ML estimates for known or invented materials:

| Compound | Method | Remark | Schottky barrier height for electrons [eV] |
|---|---|---|---|
| BiOCl monolayer in contact with TiC(100) | ML-r2SCAN+rVV10 with HSE06 band edges | this method failed a lab check | -0.08 |
| Sb2Te3 monolayer in contact with Sc(10-10) | ML-r2SCAN+rVV10 with HSE06 band edges | this method failed a lab check | 0.00 |
| GaS monolayer in contact with Tl(10-10) | ML-r2SCAN+rVV10 with HSE06 band edges | this method failed a lab check | 0.36 |
| monolayer ZrNCl on Ti3C2Cl2 | ML-r2SCAN+rVV10 with HSE06 band edges | this method failed a lab check | 0.25 |